Estimates, from a fitted model

ML-estimated average atomic volume [Å³ per atom]
B4H7PS2I2 is 16.6
K2CuCl4 is 27
LaSbO4 is 14.3
Dy2Ga5F21 is 13.2
Er2Co21B6 is 10.6
As2CeO10 is 16.7
SrYb2Ge3O10 is 13.3
Ca6Mg2Cr2SiO12 is 12.4
HgCd2Pt2 (space group Imma) is 19.0
MgBaSiS4 is 24
RbCaScSi3O9 is 13.5
SmNaV2H4CO7 is 10.7
CsZnAlTe3 is 36
CaCu3O4 is 11.3
EuV4Si is 17.0
Ag2Te2PdO8 is 13.6
AlVH4O6 is 9.6
In0.09Ga0.91P is 21
Li9LaMg2 is 23
K2AgZn2H5C4O14 is 11.3
LiSbP2S6 is 23
Y2AuPt5 is 17.3
Ni5B is 9.9
BN0.9C0.1 is 8.2